Formula  Functional  Work per unit area to rigidly separate the interface [J/m²]
1L-BiOI contacted by Tl(10-10)  ML-r2SCAN+rVV10  0.32
1L-BiOI contacted by Ag(100)  ML-r2SCAN+rVV10  0.50
1L-Sb2Te3 contacted by NbC(100)  ML-r2SCAN+rVV10  0.68
1L-α-In2Se3 (tetrahedral In down) contacted by Bi(01-12)  ML-r2SCAN+rVV10  0.28
1L-WSSe (Se side down) contacted by RhTe2  ML-r2SCAN+rVV10  0.31
1L-arsenene contacted by Ir(111)  ML-r2SCAN+rVV10  1.99
1L-MoSSe (S side down) contacted by Cd(0001)  ML-r2SCAN+rVV10  0.51
monolayer WSi2N4 on Ta(100)  ML-r2SCAN+rVV10  0.81